Estimates for ideal, clean interfaces

{"compound": "δ-NbN(100)/cubic ScAs(100) interface", "method": "ML-estimated r2SCAN+rVV10", "work of separation [J/m2]": 1.26}